# Neural-network predictions for materials that may not exist (not simulated directly)

amorphous Ti oxynitride with 5% N by ML-r2SCAN+rVV10 (remark: a learned potential made the glass) -> gravimetric density 3.99 g/cc